HoErO3 (#19), substitutional Cd impurity at the Ho site (CdHo) by ML-r²SCAN, against HSE06's band edges (remark: 4f levels left out) -> depth of the defect's deepest level from the nearer band edge 1.12 eV
P63/mmc Ti2AlC(0001) on P-4m2 HgCdTe2(100) [zincblende (110)] by ML-r²SCAN+rVV10 -> shortest interatomic distance across the interface 2.65 Å
Cd3Zn7Cl16 (#2) by ML-DD-r²SCANH with spin-orbit coupling -> offset of the lowest direct gap above the band gap computed with DD-r²SCANH 0.078 eV
SrBe2GeO (#87) by ML-r²SCAN+rVV10 shifted to the HSE06 gap -> static electronic birefringence 0.48
Ga6Si3SeS2 (#2) by ML-r²SCAN+rVV10 shifted to the HSE06 gap -> predicted excess of the optical onset over the energy gap 0.236 eV
SrZn(PoO3)2 (C2/c) by ML-r2SCAN -> atomization energy per atom 4.00 eV atom⁻¹
Cr5Rh6Pt (#46) by ML-r2SCAN -> energy of the lowest plasmon mode 10.4 eV
C4H14O8As2Zn (C2/c) by ML-r²SCAN+rVV10 -> splitting of the top two valence bands 0.002 eV